Q: What does ML-r2SCAN+U give for the (12-1) surface of NiMgCrF7 (space group P21/c)?
A: The ionization potential (IP) is 7.6 eV.

Q: What does ML-r2SCAN+U give for monoclinic PrScCuTe₂O₁₀ (space group P2₁, no. 4)?
A: The enthalpy of formation is -2.1 eV per atom.

Task: estimate the ML-DFT-r2SCAN result for a-Al0.5Y0.29Si0.12Ti0.09O1.6 (remark: a learned potential made the glass).
Answer: estimated E_g (with band tails) 3.5 eV

Q: What does ML-DFT-HSE06 give for monoclinic Fe₃CuPd₃O₈ (space group C2/m, no. 12)?
A: The estimated E_gap is 1.2 eV.

Q: What does ML-DFT-HSE06 give for glassy germanium-silicon-tellurium-selenium (15 at.% Ge, 15 at.% Si, 48 at.% Te and 22 at.% Se) (remark: a learned potential made the glass)?
A: The estimated E_g excluding tail states is 1.6 eV.

Q: What does ML-r2SCAN+rVV10 with HSE06 band edges give for a P-on-S substitution in monoclinic C₂S₇ (space group P2₁/c, no. 14) (remark: further charges may be stable)?
A: The (0/+) level relative to the valence band maximum is 0.4 eV.

Task: estimate the ML-r2SCAN+rVV10 result for glassy Al₂₄.₆Y₁₁.₂Hf₅.₈O₄₄.₄N₁₄ (remark: a learned potential made the glass).
Answer: energy of formation -3.0 eV per atom

Task: estimate the ML-DFT-r2SCAN result for a (131)-oriented surface of monoclinic BaAu₁₁Ge (space group C2/m, no. 12).
Answer: oxygen adsorption energy calculated with the r²SCAN functional 0.8 eV

Q: What does ML-DFT-r2SCAN give for hexagonal Sc₃Ti₂Sb₃ (space group P6₃/mcm, no. 193)?
A: The Drude plasma energy ħΩ_p is 2.0 eV.

Task: estimate the ML-DFT-r2SCAN result for triclinic Pd₂Pt₉Au (space group P1̄, no. 2).
Answer: Drude plasma energy ħΩ_p 5.2 eV

Task: estimate the ML-r2SCAN+rVV10 result for glassy Hf₃₀.₈Mg₃.₈O₆₅.₄ (remark: a learned potential made the glass).
Answer: energy of formation -3.7 eV per atom

Q: What does ML-r2SCAN+rVV10 give for Cmcm Hf₃AlN (001) on top of Pnna GeAsSe (001) (remark: this method failed a lab check)?
A: The interfacial work of separation is 2.2 J/m².